Th2Ta2NbGe2B6 (space group I4mm) / ML-r²SCAN / predicted band gap including spin-orbit coupling: 0.00 eV
Fr$_{3}$TlBr$_{4}$ (francium thallium bromide) (space group I4/mmm) / ML-HSE06 / predicted band gap including spin-orbit coupling: 3.66 eV